single-layer ZrSe₃ in contact with TiN (100) by ML-r²SCAN+rVV10 with HSE06 band edges (remark: this method failed a lab check) => electron Schottky barrier 0.3 eV
single-layer ZrNCl in contact with TaSe₂ by ML-r²SCAN+rVV10 with HSE06 band edges (remark: this method failed a lab check) => electron Schottky barrier 1.0 eV
single-layer ZrNCl in contact with Tl (0001) by ML-r²SCAN+rVV10 with HSE06 band edges (remark: this method failed a lab check) => electron Schottky barrier 0.1 eV
monolayer MoSSe (S side down) on Mo(100) by ML-r²SCAN+rVV10 with HSE06 band edges (remark: this method failed a lab check) => electron Schottky barrier 0.7 eV
single-layer α-In₂Se₃ (octahedral In down) in contact with Zn (101̄0) by ML-r²SCAN+rVV10 with HSE06 band edges (remark: this method failed a lab check) => electron Schottky barrier -0.5 eV
monolayer ZrNCl on ZrTe2 by ML-r²SCAN+rVV10 with HSE06 band edges (remark: this method failed a lab check) => electron Schottky barrier 0.4 eV
monolayer GaS on PdBi2 by ML-r²SCAN+rVV10 with HSE06 band edges (remark: this method failed a lab check) => electron Schottky barrier 0.4 eV
single-layer SnSe₂ in contact with Ti₃C₂Cl₂ by ML-r²SCAN+rVV10 with HSE06 band edges (remark: this method failed a lab check) => electron Schottky barrier 0.2 eV